Surrogate-model predictions for real and hypothetical materials (not calculations).

[ML-r2SCAN meta-GGA] CdCu₁₄SnSe₈ (#11): E_form = -0.16 eV atom⁻¹
[ML-r2SCAN meta-GGA] Ba₅Y₂Sc₃Si₆₀ (#160): E_form = -0.16 eV atom⁻¹
[ML-r2SCAN meta-GGA] WMoCoPt (#47): E_form = -0.08 eV atom⁻¹
[ML-r2SCAN meta-GGA] Cu3AgSi2O8 (C2/m): E_form = -1.55 eV atom⁻¹